Surrogate-model predictions for possibly hypothetical materials.

[ML-r2SCAN] YTlP₂S₆ (P2₁, monoclinic), (001) surface plane: ionisation energy = 5.98 eV
[ML-r2SCAN] Cr-Ni-Cu compound CrNi₂Cu (P4/mmm, tetragonal): Drude plasma frequency = 4.08 eV
[ML-r²SCAN+rVV10] YP₂As₃Te₃ (C2/c, monoclinic): bulk elastic modulus = 27.6 GPa
[ML-r²SCAN+rVV10] CaMg₂Bi₂(0001)/SeO₂(100) interface (remark: this method failed a lab check): separation work = 0.83 J m-2
[ML-r²SCAN+D3] Se₆₈As₂₆Ge₆ glass (remark: a learned potential made the glass): predicted band gap excluding tail states = 1.72 eV
[ML-r²SCAN with HSE06's shift] Se₇₆Ti₁₆Sn₈ glass (remark: a learned potential made the glass; this method failed a lab check): predicted band gap energy by the Tauc method = 1.35 eV
[ML-r2SCAN] Ge2N (P21/c), temperature: 300: isotropic average of the lattice thermal conductivity tensor at 300 K without isotopic disorder (phonon Boltzmann equation, r2SCAN meta-GGA) = 19.5 W/(m K)
[ML-r²SCAN+rVV10] promethium silver antimonide PmAgSb₂ (P4/nmm, tetragonal) (remark: 4f levels left out): predicted energy gap = 0.00 eV